{"compound": "amorphous W16.7Ti11.1O72.2", "method": "ML-r2SCAN+rVV10", "remark": "a learned potential made the glass", "modulus of elasticity in tension [GPa]": 51.2}
{"compound": "amorphous Si–Al–O–N (28 at.% Si, 10.4 at.% Al, 41.9 at.% O and 19.7 at.% N)", "method": "ML-r2SCAN+rVV10", "remark": "a learned potential made the glass", "modulus of elasticity in tension [GPa]": 138}